Estimates for ideal, clean interfaces

crystal & functional & interfacial work of separation [J/m^2] \\
\hline
P63/mmc C(0001) on P63/mmc NiAs(10-10) & ML-estimated r²SCAN+rVV10 & 0.34 \\
TiSi₂(111) [Fddd]/tetragonal YSi₂(101) junction & ML-estimated r²SCAN+rVV10 & 2.1 \\